1. Zr14TiGeO32 [Imm2]: ML-r²SCAN electronic part of the relative permittivity (ε_el) 5.0
2. AlAsO3 [R-3]: ML-r²SCAN electronic part of the relative permittivity at the r²SCAN level 3.2
3. LaCuSn3Po4Pb2 [F-43m]: ML-r²SCAN electronic part of the relative permittivity (ε_el) 27
4. AuInThS4 [I-4]: ML-r²SCAN electronic part of the relative permittivity at the r²SCAN level 7.7